Surrogate-model predictions

Compound; Symmetry; Case; Method; Remark; Result
ZnSe; F-43m; 0 state of Zn-site Mn with an adjacent Zn vacancy, zinc-blende; estimated r2SCAN; -; kinetic barrier to long-range diffusion 1.5 eV
Al2O3; -; P_Al bound to a nearest-neighbour Al vacancy with charge -1, corundum; ML-estimated HSE06; -; rate-limiting migration barrier 2.65 eV
wurtzite GaN; -; nearest-neighbour configuration of interstitial H and Y at a site normally held by Ga; ML-predicted HSE06; -; binding energy (positive if they attract) (between neutral defects) 0.54 eV
BN; F-43m; substitutional Fe on the B site with a single Na atom replacing B as its nearest neighbour; estimated HSE06; shallow levels aren't counted; E(-1/-2) − E_VBM 2.72 eV
Si2N2O; Cmc21; interstitial Ge in the +1 charge state, orthorhombic; surrogate r2SCAN; -; kinetic barrier to long-range diffusion 0.7 eV
Hf0.5Zr0.5O2 in hafnia's polar orthorhombic form, with Hf and Zr in alternate (001) planes; -; Sb on the Zr sublattice as a nearest neighbour of Ti at a site normally held by Hf; ML-predicted HSE06; shallow levels aren't counted; E(+1/0) − E_VBM 3.57 eV
molybdenite (MoS2); P63/mmc; nearest-neighbor pair of a Fe interstitial and Se in place of one S atom; ML-estimated HSE06; -; energy gain upon Se_S(0) + Fe_i(+2) → Se_S–Fe_i(+2) -0.03 eV
3C-SiC; -; La substituting for Si paired with Ga occupying one C site at nearest-neighbour distance; estimated HSE06; -; binding energy (positive if they attract) (Ga_C(+1) + La_Si(0) → Ga_C–La_Si(+1)) 1.7 eV
HfSiO4; I41/amd; Ru migration by the interstitial mechanism, zircon-type, charge +4; ML-estimated r2SCAN; -; migration barrier 1.67 eV
ferroelectric orthorhombic HfO2; -; Sn substituting for Hf and As at a site normally held by O on neighbouring sites; ML-HSE06; shallow levels aren't counted; ε(+5/+3) − E_V 1.62 eV
germanium; -; interstitial Co beside substitutional Cl on the Ge sublattice; ML-HSE06; -; binding energy, neutral complex from neutral partners 1.26 eV
SiGe; F-43m; Ta migration by the interstitial mechanism, ordered zinc-blende, charge -1; ML-estimated r2SCAN; -; migration energy 1.96 eV
C-type Y2O3; -; nearest-neighbour pair of one F atom in an interstitial position and the K_i defect; estimated HSE06; shallow levels aren't counted; transition level above valence band (+1/0) 0.94 eV
bixbyite In2O3; -; single Ga atom replacing In paired with the V_O defect at nearest-neighbour distance; ML-estimated HSE06; -; charge-neutral pair binding energy 0.41 eV
TaN; P-6m2; vacancy-mediated Se_N (V_N partner), WC-type; ML-r2SCAN; -; migration barrier 5.21 eV
zinc-blende GaAs; F-43m; first-neighbour pair formed by Re at a site normally held by Ga and one B atom in place of a host Ga atom; ML-estimated HSE06; -; binding energy for B_Ga(0) + Re_Ga(+1) → B_Ga–Re_Ga(+1) 0.02 eV